These calculated values have been blurred a little, so none is exact.

System: N on O's site next to a vacancy of O in HfZrO4 (Pc, an ordered alloy) (remark: a level of N_O–v_O may be missing); functional: approximate HSE06; metastable trap depth Ec − Et (4+/3+): 4.74 eV.
This section concerns interstitial beryllium diffusion in ordered ferroelectric Hf0.5Zr0.5O2 (Pc, +2 charge state), whose two-dimensional migration barrier ΔEm in the (0 1 0) plane (upper limit) in approximate r²SCAN is 1.15 eV.
The approximate HSE06+SOC number for the segregation energy relative to the bulk of the S_Si defect with 2 Ge and 2 Si in its coordination shell at site 3 in plane 4 of the Si0.5Ge0.5/a-Ti0.50(Si,Ge)0.50 junction (wide sample 6) is about -0.77 eV.
Going by approximate r2SCAN (VASP, relaxed), the segregation energy relative to the bulk for the aluminum impurity occupying silicon site 4 in plane 4, surrounded by 4 Si, at an amorphous Ti0.50Si0.50 contact on silicon (sample 9) should be -0.89 eV.
As for the F_i–V_Ge pair in zinc-blende Si0.5Ge0.5 (F-43m, an ordered alloy) (remark: v_Ge–F_i(+1) can rearrange into a lower defect; v_Ge–F_i(0) can rearrange into a lower defect; v_Ge–F_i can rearrange into a lower defect), the metastable donor ionization energy (+/0) with approximate HSE06 comes out at about 0.7 eV.
Approximate r2SCAN+rVV10 with HSE06 band edges | F-43m HoAuSn(110) deposited on P212121 BeO2H2(001) (remark: 4f levels left out) | ΔEv (HoAuSn relative to BeO2H2) | about 5.73 eV
Evaluating the E_mig for 3D diffusion for interstitial gold diffusion in monoclinic hafnium oxide (P21/c, +3 charge state) with approximate r²SCAN gives 3.8 eV.
Density functional theory with approximate HSE06 puts the Eb (EF at the VBM, positive if bound) for the Ni_i–N_Si pair in diamond cubic silicon at about 0.37 eV.
For the trap level Et − Ev (2-/3-) of the V_Al–Be_Al pair in wurtzite aluminum nitride (P63mc) (remark: Be_Al–v_Al can rearrange into a lower defect), approximate HSE06 yields 3.12 eV.
Estimated ΔEv (ScTaO4 relative to ZnSiO3) for P2/c ScTaO4(010) deposited on C2/c ZnSiO3(110) (approximate r2SCAN+rVV10 with HSE06 band edges): about 0.23 eV.
With approximate r2SCAN+rVV10 with HSE06 band edges, the electron injection barrier for monolayer GaSe in contact with ZrSiSe (remark: this method failed a lab check: a barrier's change between two contacts, against spectra) is about 1.33 eV.
The short answer is that the approximate r2SCAN with HSE06 band edges electron injection barrier for the interface between LaOs2 and Si(100) (remark: this method failed its lab check) is 0.0 eV.
The short answer is that the approximate r2SCAN+rVV10 interface separation energy for CoAl(110) on top of molybdenum disilicide-type MoSi2(101) is 4.4 J/m².
